Surrogate-model predictions for possibly hypothetical materials:

With ML-r²SCAN, we obtain for Cd6Fe2SiSn3S16 in Pmn21 a high-frequency dielectric constant of 6.13.
Calculations on amorphous SiO2/HfO2 with an oxide layer of Zr, at 3.6×10¹⁴ cations/cm² with ML-r²SCAN (remark: a learned potential made the glass; this method failed a lab check; the HfO2 is largely crystalline) yield a threshold voltage shift of -0.091 V.
With ML-r²SCAN+rVV10, we obtain for Pb (001) in contact with SrMoO$_4$ (001) (remark: this method failed a lab check) an interface separation energy of 0.31 J/m^2.
With ML-r²SCAN+rVV10, we obtain for melt-quenched amorphous Hf$_{0.63}$Al$_{0.32}$Ta$_{0.05}$O$_{1.865}$ (remark: a learned potential made the glass) an energy of formation ΔE$_f$ of -3.55 eV/atom.
Calculations on vacancy-mediated Mn self-diffusion in Mn$_5$Si$_3$ in #193 (path: the easiest) with ML-r²SCAN on a learned potential's paths yield a barrier height for migration of 1.23 eV.
Calculations on Li on Zn's site in ZnSb2O6 in P42/mnm with ML-DD-RSH-CAM (remark: further charges may be stable) yield a (0/-) CTL above the VBM of 1.54 eV.
With ML-HSE06+D3, we obtain for ordered Cd$_{0.75}$Mg$_{0.25}$Te in #121 an estimated bandgap of 2.00 eV.
With ML-r²SCAN, we obtain for a-W–Te–Si–O (19.6 at.% W, 4.6 at.% Te, 2.7 at.% Si and 73.2 at.% O) (remark: a learned potential made the glass) a zero-frequency dielectric constant of 12.3.
Calculations on melt-quenched amorphous TiPO$_x$N$_y$ (Ti:P = 55:45, O:N = 24:76) with ML-r²SCAN+rVV10 (remark: a learned potential made the glass) yield an energy of formation ΔE$_f$ of -1.65 eV/atom.
Calculations on InAs/Si0.46875Ge0.53125 on InP(001) with ML-HSE06 + spin-orbit coupling (remark: this method failed a lab check) yield a valence band lineup (first layer measured from the second layer) of -0.19 eV.
Calculations on the (10-10) surface of Sr2Lu2ZnC2O9 in P-62m with ML-r²SCAN+rVV10 yield a VBM depth below vacuum of 4.62 eV.
Calculations on 1L InSe supported on TiSe$_2$ with ML-r²SCAN+rVV10 yield an unrelaxed work of adhesion of 0.24 J/m^2.
Calculations on amorphous Fe72B18Ga10 with ML-r²SCAN (remark: a learned potential made the glass; the modulus is about 15% above a fully relaxed glass's) yield a Young's modulus of elasticity of 156 GPa.
With ML-r²SCAN+rVV10 with HSE06 band edges, we obtain for Pnma YF3(101) on P63/mmc CaIn2P2(0001), fit 3 a valence band lineup (film measured from the substrate) of -6.83 eV.
With ML-r²SCAN with HSE06 band edges, we obtain for NbPtSi on AlGaAs2(110) (remark: this method failed a lab check) a Schottky barrier height for electrons of 0.89 eV.
Calculations on Si incorporated on the In sublattice (Si$_\text{In}$) in InGaSr$_2$Se$_5$ in #36 with ML-r²SCAN+rVV10 with HSE06 band edges (remark: further charges may be stable) yield a (+/0) CTL above the VBM of 1.43 eV.
Calculations on N$_2$ZnGa$_5$ in #2 with ML-r²SCAN yield an ω$_p$ of 4.45 eV.
Calculations on Sr2Sc2As2OF2 in I4/mmm with ML-r²SCAN yield a mean linear CTE at 300 K of 13.3 ×10⁻⁶ K⁻¹.
With ML-r²SCAN+rVV10, we obtain for amorphous Zr73Mg12Sn9Zn6 oxide (remark: a learned potential made the glass) a Young's modulus of elasticity of 136 GPa.
Calculations on 1L BiOI supported on Au (100) with ML-r²SCAN+rVV10 with HSE06 band edges (remark: this method failed a lab check) yield a Schottky barrier height for electrons of -0.31 eV.
Calculations on antisite Cd on the Se sublattice (Cd$_\text{Se}$) in ordered Mg$_{0.75}$Cd$_{0.25}$Se in #115 with ML-HSE (remark: further charges may be stable) yield a (+/0) CTL above the VBM of 2.05 eV.
Calculations on the amorphous ZrO$_2$–crystalline Cu$_3$Ni interface with ML-r²SCAN (remark: a learned potential made the glass) yield an unrelaxed W$_{sep}$ of 1.07 J/m^2.
With ML-r²SCAN, we obtain for Ga$_6$O$_3$N$_4$ in #194 a bulk elastic modulus of 190 GPa.
Calculations on In0.0625Al0.9375As0.1875Sb0.8125/In0.625Ga0.375As on GaAs(001) with ML-HSE06 + spin-orbit coupling (remark: this method failed a lab check) yield a conduction band lineup (second layer measured from the first layer) of -0.45 eV.